A fitted model's guesses for known or invented materials (not calculations)

| Formula | Method | Remark | Result |
|---|---|---|---|
| Ba2NF(0001) on a SrGeTeO6(0001) substrate | ML-r2SCAN+rVV10 with HSE06 band edges | - | barrier height for holes going from Ba2NF to SrGeTeO6 3.9 eV |
| CdTe(110) on a Gd3BiO3(100) substrate | ML-r2SCAN+rVV10 with HSE06 band edges | 4f levels left out | barrier height for holes going from CdTe to Gd3BiO3 -1.8 eV |
| I41/a CaWO4(001) on Pnma ThS2(100) | ML-r2SCAN+rVV10 with HSE06 band edges | - | barrier height for holes going from CaWO4 to ThS2 -2.8 eV |
| BaB2O4(11-20) on an Al4C3(0001) substrate | ML-r2SCAN+rVV10 with HSE06 band edges | - | barrier height for holes going from BaB2O4 to Al4C3 -3.7 eV |
| CaTe(100) on a Ga2Te5(121) substrate, lattice match 2 | ML-r2SCAN+rVV10 with HSE06 band edges | - | barrier height for holes going from CaTe to Ga2Te5 0.2 eV |
| Ag2SeO4(001) on a hexagonal ZnS(0001)A [4H polytype] substrate | ML-r2SCAN+rVV10 with HSE06 band edges | - | barrier height for holes going from Ag2SeO4 to ZnS -0.3 eV |
| KZnF3(110) on a Sb2Te3(0001) substrate | ML-r2SCAN+rVV10 with HSE06 band edges | - | barrier height for holes going from KZnF3 to Sb2Te3 -4.3 eV |
| InGaO3(0001) on a t-HfO2(001) substrate | ML-r2SCAN+rVV10 with HSE06 band edges | - | barrier height for holes going from InGaO3 to HfO2 0.1 eV |
| NbO2(100) on a ScN(100) substrate | ML-r2SCAN+rVV10 with HSE06 band edges | - | barrier height for holes going from NbO2 to ScN -0.3 eV |
| InN(11-20) on a NiBr2(0001) substrate | ML-r2SCAN+rVV10 with HSE06 band edges | - | barrier height for holes going from InN to NiBr2 1.5 eV |
| DyCl3(001) on a trigonal La2O3(0001) substrate | ML-r2SCAN+rVV10 with HSE06 band edges | 4f levels left out | barrier height for holes going from DyCl3 to La2O3 -1.6 eV |
| ScN(100) on a BaMg2Bi2(0001) substrate, lattice match 2 | ML-r2SCAN+rVV10 with HSE06 band edges | - | barrier height for holes going from ScN to BaMg2Bi2 -1.1 eV |